Rough figures, taken from calculations and perturbed at random

Calculations on N on Ge's site next to N on Ge's site in diamond-cubic Ge [Fd-3m] with approximate HSE06 yield a binding energy E_b for neutral pair from neutral constituents (> 0 is attractive) of 2.3 eV.
With approximate HSE06, we obtain for the V(Zn)–Si(Ga) complex in monoclinic IGZO [P2/m] (compositionally ordered alloy) a binding energy E_b for (Si(Ga)-V(Zn)) (q = -1) from Si(Ga) (q = +1) + V(Zn) (q = -2) (> 0 is attractive) of 0.98 eV.
Calculations on the Sc(Zr)–Mg(Zr) complex in baddeleyite (zirconia) with approximate HSE06 (remark: the host may rearrange around Mg_Zr–Sc_Zr(0); the host may rearrange around Mg_Zr(+1)) yield a binding energy E_b for (Mg(Zr)-Sc(Zr)) (q = 0) from Mg(Zr) (q = +1) + Sc(Zr) (q = -1) (> 0 is attractive) of 0.98 eV.
Calculations on the N(As)–N(As) complex in zinc-blende gallium arsenide with approximate HSE06 yield a binding energy E_b for Fermi level at the valence band maximum (> 0 is attractive) of -0.21 eV.
Calculations on Be on Ga's site next to a vacancy of N in wurtzite GaN [P63mc] with approximate HSE06 yield a binding energy E_b for (Be(Ga)-V(N)) (q = +2) from Be(Ga) (q = -1) + V(N) (q = +3) (> 0 is attractive) of 2.44 eV.
Calculations on the V(O)–Sn(Ga) complex in β-gallium oxide [C2/m] with approximate HSE06 yield a binding energy E_b for (Sn(Ga)-V(O)) (q = +1) from Sn(Ga) (q = +1) + V(O) (q = 0) (> 0 is attractive) of 0.47 eV.
With approximate HSE06, we obtain for the Zn(In)–Mg(In) complex in zinc-blende indium phosphide [F-43m] a binding energy E_b for Fermi level at the conduction band minimum (> 0 is attractive) of -0.67 eV.
Calculations on In on Sn's site next to a vacancy of O in rutile SnO2 [P42/mnm] with approximate HSE06 yield a binding energy E_b for neutral pair from neutral constituents (> 0 is attractive) of 2.84 eV.
With approximate HSE06, we obtain for Ca on La's site next to Mg on Al's site in rhombohedral LaAlO3 [R-3c] (remark: the host may rearrange around Ca_La–Mg_Al(+2)) a binding energy E_b for (Ca(La)-Mg(Al)) (q = +2) from Ca(La) (q = +1) + Mg(Al) (q = +1) (> 0 is attractive) of 1.09 eV.
With approximate HSE06, we obtain for the V(Hf)–Sn(Hf) complex in baddeleyite-type hafnium oxide (remark: the host may rearrange around Sn_Hf–v_Hf(-2); Sn_Hf–v_Hf can rearrange into a lower defect; the host may rearrange around v_Hf(-2)) a binding energy E_b for (Sn(Hf)-V(Hf)) (q = -2) from Sn(Hf) (q = 0) + V(Hf) (q = -2) (> 0 is attractive) of 0.8 eV.
Calculations on the Si(In)–Mo(In) complex in bixbyite indium oxide with approximate HSE06 yield a binding energy E_b for neutral pair from neutral constituents (> 0 is attractive) of -0.3 eV.
With approximate HSE06, we obtain for C on Si's site next to C on Si's site in α-quartz SiO2 [P3221] (remark: the host may rearrange around C_Si–C_Si(-2); some electrons of C_Si–C_Si(-2) may be the host's own; some electrons of C_Si(-2) may be the host's own; the host may rearrange around C_Si(-2)) a binding energy E_b for (C(Si)-C(Si)) (q = -2) from C(Si) (q = -2) + C(Si) (q = 0) (> 0 is attractive) of 1.73 eV.